Machine-learning estimates, not calculations

Crystal; Method; Remark; Separation work [J/m²]
hexagonal NbN (10-11) deposited on tetragonal AlGaAs2 (112) [zincblende (110)]; ML-r2SCAN+rVV10; this method failed a lab check: work of separation; 2.22
tetragonal V3B2 (100) deposited on cubic TiRe (100); ML-r2SCAN+rVV10; -; 7.14
cubic CsAu (110) deposited on cubic PbS (110); ML-r2SCAN+rVV10; -; 0.74
cubic TiN (100) deposited on cubic Ti3InN (111); ML-r2SCAN+rVV10; -; 2.54
orthorhombic Ni3B (010) deposited on hexagonal CdSe (10-10); ML-r2SCAN+rVV10; this method failed a lab check: work of separation; 1.95
Fm-3m HfN(100) on Immm Nb3B4(101); ML-r2SCAN+rVV10; -; 3.36
Im-3m Na(110) on P6/mmm LaGa2(10-11); ML-r2SCAN+rVV10; -; 0.95
cubic Li (100) deposited on monoclinic TiO (001); ML-r2SCAN+rVV10; -; 2.18